## Ac$_{5}$Mg$_{2}$Sb$_{2}$Pb$_{2}$O$_{18}$ (space group P$\bar{1}$)
ML-r2SCAN results
estimated band gap: 0.2 eV